Estimated by a model fitted to DFT

Crystal	Functional	Remark	Ideal work of separation [J/m²]
HfO$_2$(001) (baddeleyite structure)–Al(001) interface	ML-estimated r²SCAN+rVV10	this method failed a lab check: a work of adhesion's change between two substrates	1.3
film of cubic TbHg(110) on monoclinic Cu$_2$SiS$_3$(010)	ML-estimated r²SCAN+rVV10	this method failed a lab check: work of separation	2
film of cubic NdZn(110) on tetragonal KAgO(110)	ML-estimated r²SCAN+rVV10	this method failed a lab check: work of separation	1.5
film of hexagonal Cr$_2$AlC(0001) on tetragonal LaCuOSe(101)	ML-estimated r²SCAN+rVV10	this method failed a lab check: work of separation	2.2